MgCoF6 (R-3)
functional: ML-r2SCAN+U
hole mass: 10.3 m_0

Fr5K3SrBr10 (C2/m)
functional: ML-r2SCAN+rVV10
hole mass: 5.1 m_0